Values estimated by a neural network for real and hypothetical materials (not calculations)

Calculations on monoclinic SbAsOSeS (space group P21/c, #14) with ML-r2SCAN yield a hole mass of 1.28 m_e.
Calculations on Zr3Ni5 (space group Cmmm) with an ML model of the bands' velocities (r²SCAN, with PBEsol's spin-orbit correction) yield a plasma energy in r2SCAN of 3.19 eV.
With ML-r2SCAN, we obtain for paired Cu-on-Hg and Hg-on-Cu antisites in tetragonal CuHg2AlP4 (space group I-4, #82) (charge: 0) an energy to exchange two nearby atoms of 0.24 eV.
Calculations on Te on Sb's site in InGa2Sb3 (space group Cc) with ML-HSE06 (remark: further charges may be stable) yield a transition level above valence band (0/-1) of 0.89 eV.
With ML-r2SCAN, we obtain for tetragonal MoLa9Rh2 (space group P4/mmm, #123) a bulk modulus of 34.9 GPa.
With ML-HSE06 with spin–orbit coupling, we obtain for HgCdTe (43.75% Hg)/CdTe, coherently strained to (001)-oriented MgTe (remark: this method failed a lab check) an electron barrier from the first layer into the second of 0.55 eV.
Calculations on the (110) surface of MgVFe4 (space group F-43m) with ML-r2SCAN yield a surface energy of 2.20 J/m².
With ML-r2SCAN, we obtain for orthorhombic K3CeCr2O6 (space group Fdd2, #43) a predicted band gap of 0.60 eV.